monoclinic YSeO$_{3}$F (P2$_{1}$/m), H$_\text{i}$ | ML-r2SCAN with HSE06 band edges (remark: further charges may be stable) | acceptor ionization energy (0/−) 3.31 eV
tetragonal YPO$_{4}$ (I4$_{1}$/amd), (001) face, from the bulk band edges | ML-HSE06 hybrid DFT | ionization energy 8.75 eV
Zr2Ag on diamond(001) | ML-r2SCAN with HSE06 band edges (remark: this method failed a lab check) | n-type Schottky barrier 4.00 eV
monoclinic Sn$_{2}$La$_{2}$O$_{7}$ (P2$_{1}$/m) | ML-HSE06 hybrid DFT | optical dielectric constant 3.69
Cs2Te3 (Cmc21), Br on Te's site | ML-r2SCAN+rVV10 with HSE06 band edges (remark: further charges may be stable) | acceptor ionization energy (0/−) 0.93 eV
La2Ga3BiO9 (P3) | ML-r2SCAN meta-GGA | shear modulus of elasticity 65 GPa
rhombohedral Ti$_{2}$MnMgO$_{6}$ (R$\bar{3}$) | ML-r2SCAN+U | hole effective mass m$_{p}$* 9.8 m_0
orthorhombic Fe$_{3}$S$_{2}$F$_{2}$ (Cmc2$_{1}$) | ML-r2SCAN meta-GGA | compression modulus 61 GPa
hexagonal Nd(0001) contact on orthorhombic CaTiO$_{3}$(010) | ML-r2SCAN+rVV10 with HSE06 band edges (remark: this method failed a lab check; 4f levels left out) | n-type Schottky barrier 0.12 eV
α-Al(100) contact on orthorhombic PtO$_{2}$(100) | ML-r2SCAN+rVV10 with HSE06 band edges (remark: this method failed a lab check) | n-type Schottky barrier 0.84 eV
monoclinic Hf$_{5}$ScN$_{3}$ (C2/m) | ML-r2SCAN meta-GGA | electron-phonon resistivity at 300 K 47 uOhm cm
P2/c YTaO4(010) on R-3 ZnSnF6(01-12) | ML-r2SCAN+rVV10 with HSE06 band edges | VBO (YTaO$_{4}$ − ZnSnF$_{6}$) 2.26 eV
In0.4375Ga0.5625As0.9375Sb0.0625/In0.5Al0.5As0.5P0.5 on In0.375Ga0.625As(001) | ML-HSE06 + spin-orbit coupling (remark: this method failed a lab check) | CBO (In$_{0.5}$Al$_{0.5}$As$_{0.5}$P$_{0.5}$ − In$_{0.4375}$Ga$_{0.5625}$As$_{0.9375}$Sb$_{0.0625}$) 0.73 eV
monoclinic GaZn$_{3}$La$_{4}$ (Pm) | ML-r2SCAN meta-GGA | compression modulus 46.2 GPa
CuOs/a-ZrO$_{2}$ stack | ML-r2SCAN meta-GGA (remark: a learned potential made the glass) | ideal work of separation with unrelaxed surfaces 1.55 J/m²
monolayer phosphorene on TiSe2 | ML-r2SCAN+rVV10 | work of separation without relaxation 0.29 J/m²
C9H20Cl5N (I-4) | ML-r2SCAN+rVV10 | hole effective mass m$_{p}$* 12.0 m_0
orthorhombic Ag$_{2}$TlAsS$_{4}$ (I222) | ML-r2SCAN+rVV10 | hole effective mass m$_{p}$* 0.59 m_0
CuRe/a-HfO$_{2}$ stack | ML-r2SCAN meta-GGA (remark: a learned potential made the glass) | ideal work of separation with unrelaxed surfaces 1.57 J/m²
rhombohedral GeS$_{2}$ (R3m), H$_\text{S}$ | ML-r2SCAN+rVV10 with HSE06 band edges (remark: further charges may be stable) | (+/0) charge transition level above the VBM 1.21 eV
Rb4U3O10 (Cmmm) | ML-r2SCAN+U (remark: without LO-TO splitting) | maximum zone-center phonon frequency (no LO-TO splitting) 732 cm-1
rhombohedral NaSbS$_{2}$ (R$\bar{3}$m) | ML-r2SCAN+rVV10, quasi-harmonic to first order | average linear CTE at 300 K (r2SCAN) 26.5 ×10⁻⁶ K⁻¹
tetragonal Pb$_{2}$SrCl$_{6}$ (P4$_{2}$/mnm) | ML-r2SCAN+rVV10 | hole effective mass m$_{p}$* 1.12 m_0
hexagonal VTa$_{4}$Se$_{8}$ (P6$_{3}$/mmc) | ML-r2SCAN meta-GGA | formation enthalpy -1.01 eV atom⁻¹